Surrogate-model predictions

* R-3m Ti8C5(0001) on R-3m RbSmO2(0001): ML-predicted r2SCAN+rVV10 (remark: this method failed a lab check: work of separation) interfacial work of separation 0.49 J/m²
* TiAl₃(001) (I4/mmm) on top of Pr(0001) (P6₃/mmc): ML-predicted r2SCAN+rVV10 interfacial work of separation 2.57 J/m²
* Co(110) (Fm3̄m) on top of TaSi₂(0001) (P6₄22): ML-predicted r2SCAN+rVV10 interfacial work of separation 4.34 J/m²
* Mo₃B₂(100) (P4/mbm) on top of Hf₃Si₂(111) (P4/mbm): ML-predicted r2SCAN+rVV10 interfacial work of separation 4.52 J/m²
* Cu(111) (Fm3̄m) on top of Ti₂O₃(0001) (R3̄c): ML-predicted r2SCAN+rVV10 interfacial work of separation 2.06 J/m²
* P63/mmc RhTe(10-10) on P63mc InN(11-20): ML-predicted r2SCAN+rVV10 (remark: this method failed a lab check: work of separation) interfacial work of separation 0.73 J/m²
* V₃Sn(100) (Pm3̄n) on top of MgAl₂O₄(100) (Fd3̄m): ML-predicted r2SCAN+rVV10 (remark: this method failed a lab check: work of separation) interfacial work of separation 2.19 J/m²
* P63/mmc AuSn(10-10) on R-3m SrSn2As2(0001): ML-predicted r2SCAN+rVV10 interfacial work of separation 0.63 J/m²
* MgWO₄(110) (P2/c) on top of CaMgC₂O₆(101̄4) (R3̄): ML-predicted r2SCAN+rVV10 interfacial work of separation 1.16 J/m²
* NbN(101̄0) (P6̄m2) on top of CaZrO₃(010) (Pnma): ML-predicted r2SCAN+rVV10 (remark: this method failed a lab check: work of separation) interfacial work of separation 1.62 J/m²
* W(100) (Im3̄m) on top of LiCl(100) (Fm3̄m): ML-predicted r2SCAN+rVV10 (remark: this method failed a lab check: work of separation) interfacial work of separation 0.67 J/m²
* Mo₅Si₃(100) (I4/mcm) on top of LiTa₃O₈(010) (C2/c): ML-predicted r2SCAN+rVV10 (remark: this method failed a lab check: work of separation) interfacial work of separation 1.71 J/m²
* Pb(001) on Pt-ended PtCoO2(0001) (delafossite structure): ML-predicted r2SCAN+rVV10 (remark: this method has passed no lab check, and failed one on pairs that react) interfacial work of separation 3.39 J/m²
* Ru(0001) (P6₃/mmc) on top of PtTe₂(0001) (P3̄m1): ML-predicted r2SCAN+rVV10 interfacial work of separation 2.1 J/m²
* YSi(001) (Cmcm) on top of CaH₂(011) (Pnma): ML-predicted r2SCAN+rVV10 (remark: this method failed a lab check: work of separation) interfacial work of separation 1.19 J/m²
* GaF₃(101̄4) (R3̄c) on top of SiGe(110) (F4̄3m): ML-predicted r2SCAN+rVV10 interfacial work of separation 1.33 J/m²